ML estimates for known or invented materials (not simulated directly)

AlTeBr (C2/m, no. 12)
functional: ML-r2SCAN+rVV10
modulus of rigidity (G): 8.5 GPa

(11-21)-oriented Nb6Mn6BeGe5 surface (P-62m, no. 189)
functional: ML-DFT-r2SCAN
WF: 4.29 eV

CsMgScGe6Se18 (Cmcm, no. 63)
functional: ML-DFT-HSE06
estimated E_gap: 2.03 eV

Zn2OS (Pmmn, no. 59)
functional: ML-DFT-r2SCAN
average lattice thermal conductivity κL at room temperature without isotope scattering (Boltzmann transport equation, r2SCAN): 5.2 W/m·K

CsMgSiTe3 (P21/c)
functional: ML-r2SCAN+rVV10
electron band mass: 0.66 m_e

β-AlGaO3/β-Ga2O3 heterojunction grown on β-Al0.25In0.5Ga1.25O3(010)
functional: an ML model of a dielectric-dependent hybrid with spin–orbit coupling
remark: this method failed a lab check
Ev(first layer) - Ev(second layer): -0.02 eV

a-SiO2/a-HfO2 (oxide layer: 75% Ra + 25% La)
functional: ML-DFT-r2SCAN
remark: a learned potential made the glass; this method failed a lab check; the HfO2 is largely crystalline
threshold voltage shift: -1.025 V

melt-quenched amorphous Sr-doped WO3 (6 cation % Sr)
functional: ML-DFT-r2SCAN
remark: a learned potential made the glass
static dielectric constant ε0: 11.7

La3YO6 (R-3, no. 148), nitrogen-on-oxygen substitution, in the growth that favours it most
functional: ML-r2SCAN with HSE06 band edges
remark: further charges may be stable
formation energy ΔEf with the Fermi level at the center of the bandgap: 1.46 eV

a-La0.8Y0.2O1.5/ML MoS2 stack
functional: ML-r2SCAN with hybrid band edges
remark: a learned potential made the glass; this method failed a lab check
conduction band offset (insulator relative to the semiconductor): 3.72 eV

melt-quenched amorphous silver-silicon-tellurium (35 at.% Ag, 7 at.% Si and 58 at.% Te)
functional: ML-r2SCAN+rVV10
remark: a learned potential made the glass
ΔE_form: -0.01 eV/atom

Y2Lu4O9 (P4_2/mmc, no. 131)
functional: ML-r2SCAN and HSE06
static k value: 12.7

(112)-oriented Li4Pm2TlIn surface (P4/mmm, no. 123)
functional: ML-r2SCAN+rVV10
WF: 3.35 eV

P-6m2 NbN(10-10) on P-43m Cu3NbS4(100), fit 4
functional: ML-r2SCAN+rVV10 with HSE06 band edges
remark: this method failed a lab check
Ec − EF at the interface: 1.94 eV

LiGa6Si (Cmce, no. 64)
functional: ML-r2SCAN+rVV10
modulus of rigidity (G): 43.8 GPa

CaSc2(SeO3)4 (P-1, no. 2)
functional: ML-DFT-r2SCAN
remark: without LO-TO splitting
top zone-centre optical mode: 890 cm-1

FrTeF5 (Pnma), (210) surface
functional: ML-r2SCAN+rVV10
ionization energy: 7.50 eV

trigonal Sc2C(10-10) deposited on antifluorite K2S(110)
functional: ML-r2SCAN+rVV10 with HSE06 band edges
remark: this method failed a lab check
Ec − EF at the interface: 0.19 eV

V9Bi6Ir5 (P1)
functional: ML-r2SCAN, quasi-harmonic to first order
r2SCAN-calculated average linear thermal expansivity at room temperature: 8.9 ppm/K

amorphous Si50Ge16Te34
functional: ML-r2SCAN with HSE06's shift
remark: a learned potential made the glass; this method failed a lab check
estimated E_Tauc: 0.82 eV

Tl impurity in Au at T = 850 K
functional: ML-DFT-r2SCAN
grain boundary segregation free energy: -0.37 eV

SnF2 (C2/m)
functional: ML-r2SCAN and r2SCAN+rVV10
electronic dielectric constant: 3.39

SrPdCuSb2 (I-4m2, no. 119)
functional: ML-DFT-r2SCAN
modulus of rigidity (G): 24.3 GPa

NaSr2Ag3Cl8 (P-1, no. 2)
functional: ML-DFT-r2SCAN
estimated E_gap: 3.31 eV